Neural-network predictions:

crystal & symmetry & method & CB1–CB2 separation within the CBM spin channel [eV] \\
\hline
GaNiZnO$_{4}$ & C2/c & ML-r²SCAN+U & 1.22 \\
TlBe2MoF8 & R-3 & ML-r²SCAN+U & 0.36 \\
Fe$_{2}$Sb$_{2}$PbW$_{3}$O$_{15}$ & C222$_{1}$ & ML-r²SCAN+U & 0.02 \\
MnSr$_{2}$Ba$_{2}$F$_{10}$ & C2/m & ML-r²SCAN+U & 1.07 \\
IrTlF$_{4}$ & I$\bar{4}$2m & ML-r²SCAN & 0.21 \\
CrYRbBr$_{6}$ & P312 & ML-r²SCAN+U+rVV10 & 1.16 \\
NpKN$_{2}$ & C2/m & ML-r²SCAN & 0.09 \\
UV$_{2}$Cl$_{8}$ & I$\bar{4}$2m & ML-r²SCAN+U & 0.03 \\